Q: What does ML-r2SCAN+rVV10 give for a two-layer WCrCl5 slab (remark: this method failed a lab check)?
A: The work of separation is 0.218 J/m².